Neural-network predictions for known or invented materials (not simulated directly).

## tetragonal Rh5Tc2 [I4/mmm], (1 0 5) slab
ML-RPBE results
adsorption energy of atomic hydrogen at the GGA-RPBE level: -0.51 eV

## trigonal Zr8Al3Si3B [P3m1], (11-20) slab
ML-r2SCAN results
energy of adsorption of HCOO (r²SCAN meta-GGA): -3.75 eV